A fitted model's guesses for known or invented materials (not calculations):

Calculations on single-layer PtSe2 on a Tl (10-10) electrode with ML-r²SCAN+rVV10 yield an unrelaxed work of separation W_sep of 0.53 J/m^2.